# Approximate values from a learned model for real and hypothetical materials (not calculations)

monolayer BiOCl on Sc(0001)
functional: ML-r2SCAN+rVV10 with HSE06 band edges
remark: this method failed a lab check
Schottky barrier to the conduction band: 0.40 eV

Al(100)/single-layer SnSe₂ contact
functional: ML-r2SCAN+rVV10 with HSE06 band edges
remark: this method failed a lab check
Schottky barrier to the conduction band: 0.29 eV

NiTe₂/single-layer MoTe₂ contact
functional: ML-r2SCAN+rVV10 with HSE06 band edges
remark: this method failed a lab check
Schottky barrier to the conduction band: 0.74 eV

Ni(100)/single-layer SnS contact
functional: ML-r2SCAN+rVV10 with HSE06 band edges
remark: this method failed a lab check
Schottky barrier to the conduction band: 0.69 eV

monolayer ZrSe2 on Nb(110)
functional: ML-r2SCAN+rVV10 with HSE06 band edges
remark: this method failed a lab check
Schottky barrier to the conduction band: 0.35 eV

AuAl₂(111)/single-layer BiOI contact
functional: ML-r2SCAN+rVV10 with HSE06 band edges
remark: this method failed a lab check
Schottky barrier to the conduction band: -0.55 eV

monolayer phosphorene on IrTe2
functional: ML-r2SCAN+rVV10 with HSE06 band edges
remark: this method failed a lab check
Schottky barrier to the conduction band: 1.07 eV

monolayer α-In2Se3 (octahedral In down) on Rh(100)
functional: ML-r2SCAN+rVV10 with HSE06 band edges
remark: this method failed a lab check
Schottky barrier to the conduction band: -0.05 eV

VTe₂/single-layer GaSe contact
functional: ML-r2SCAN+rVV10 with HSE06 band edges
remark: this method failed a lab check
Schottky barrier to the conduction band: 1.42 eV

monolayer ZrS3 on Mo(110)
functional: ML-r2SCAN+rVV10 with HSE06 band edges
remark: this method failed a lab check
Schottky barrier to the conduction band: -0.04 eV

Mg(101̄0)/single-layer WSi₂N₄ contact
functional: ML-r2SCAN+rVV10 with HSE06 band edges
remark: this method failed a lab check
Schottky barrier to the conduction band: 0.44 eV

NbN(100)/single-layer InSe contact
functional: ML-r2SCAN+rVV10 with HSE06 band edges
remark: this method failed a lab check
Schottky barrier to the conduction band: 0.27 eV

Mo(110)/single-layer MoSe₂ contact
functional: ML-r2SCAN+rVV10 with HSE06 band edges
remark: this method failed a lab check
Schottky barrier to the conduction band: 0.76 eV

monolayer WSe2 on VSe2
functional: ML-r2SCAN+rVV10 with HSE06 band edges
remark: this method failed a lab check
Schottky barrier to the conduction band: 1.56 eV

Tl(0001)/single-layer arsenene contact
functional: ML-r2SCAN+rVV10 with HSE06 band edges
remark: this method failed a lab check
Schottky barrier to the conduction band: 0.49 eV

monolayer WSi2N4 on Pt(110)
functional: ML-r2SCAN+rVV10 with HSE06 band edges
remark: this method failed a lab check
Schottky barrier to the conduction band: 1.07 eV

monolayer Bi2Se3 on Pd(111)
functional: ML-r2SCAN+rVV10 with HSE06 band edges
remark: this method failed a lab check
Schottky barrier to the conduction band: -0.49 eV

monolayer WSSe (Se side down) on NbSe2
functional: ML-r2SCAN+rVV10 with HSE06 band edges
remark: this method failed a lab check
Schottky barrier to the conduction band: 1.97 eV

HfTe₂/single-layer ZrS₃ contact
functional: ML-r2SCAN+rVV10 with HSE06 band edges
remark: this method failed a lab check
Schottky barrier to the conduction band: 0.27 eV

monolayer BiOCl on Pd(111)
functional: ML-r2SCAN+rVV10 with HSE06 band edges
remark: this method failed a lab check
Schottky barrier to the conduction band: 0.07 eV

Cr(110)/single-layer SnS₂ contact
functional: ML-r2SCAN+rVV10 with HSE06 band edges
remark: this method failed a lab check
Schottky barrier to the conduction band: 0.99 eV

Td-MoTe₂/single-layer GeS contact
functional: ML-r2SCAN+rVV10 with HSE06 band edges
remark: this method failed a lab check
Schottky barrier to the conduction band: 1.64 eV

WSi₂(110)/single-layer α-In₂Se₃ (tetrahedral In down) contact
functional: ML-r2SCAN+rVV10 with HSE06 band edges
remark: this method failed a lab check
Schottky barrier to the conduction band: 0.15 eV

TiN(100)/single-layer α-In₂Se₃ (tetrahedral In down) contact
functional: ML-r2SCAN+rVV10 with HSE06 band edges
remark: this method failed a lab check
Schottky barrier to the conduction band: -0.11 eV